Surrogate-model predictions

Crystal  Functional  Remark  Work of separation [J m-2]
Sn(110)/ScF₃(110)  surrogate r2SCAN+rVV10  this method failed a lab check: work of separation  0.3
Pb₂OClF(010)/BaSnO₃(100)  surrogate r2SCAN+rVV10  -  0.56